Estimates, from a fitted model

ML-estimated band gap [eV]
vanadium zinc samarium oxide (VZn₂SmO₆) 2.9
N₀.₀₄P₀.₉₆I₃ 2.5
Rb₀.₇₅Cs₀.₂₅ScCdSe₃ (space group Cmcm) 2.0
CsFe7Se11 0.63
Ce3PBr2O5 2.9
RbTiP0.8As0.2O5 3.3
Tl₄Sn(PbBr₄)₃ 2.7
Cs3Si3B9PtO23 3.7
indium bismuth sulfide (In₂.₆Bi₂₃.₄S₃₈) 1.2
EuGdAlFe₂O₇ 1.8
H₀.₁Li₀.₉Ge₂N₃ 3.9
Y4Ti0.8Sn0.2Se4O4 0.40
Pd₃Se₂S₈ 1.5
Cs₂NaBi₀.₉₂Sb₀.₀₈Cl₆ (space group Fm3̄m) 3.2
Li₃.₂Cr₁.₈TeO₆ 2.5
ZnH₄C₄O₄Nd₆ (space group C2/c) 2.1
bismuth osmium sulfide (BiOsS) 0.59
SiPbS₃ 2.6
AgPbTlTeS 0.66
thallium silver sulfide (TlAgS₂) 1.3
Mn₃Os₂I₆O₂₅ 2.0
Ba(AuO)₂ 2.8
Sr₀.₀₇₉Ba₀.₀₀₆₂Cd₀.₃Pb₀.₆₁₄₈F₂ 5.4
Sm2Gd4Cu3RuO14 1.4
sodium barium manganese sulfide (Na₂BaMn₂S₆) 1.6
Fe₂BAs₃O₁₂ 3.1
BaCo₃Te₃SO₁₂ 3.3
strontium tungsten oxide (Sr₂WO₄) 0.63
CuBi(AsSe3)2 0.9
MgB₂K₆O₆.₉₅S₀.₀₅ 4.6
Bi₁.₉Sb₀.₁Te₃ 0.17
In0.1Ga1.9S3 3.0